Estimates, from a fitted model

The ML-estimated high-frequency dielectric constant of hexagonal CoI₃ (space group P6₃/mcm) is usually quoted as 5.8.
ML-estimated optical dielectric constant [Al0.41In0.046Sn0.004Ga0.54N] = 4.42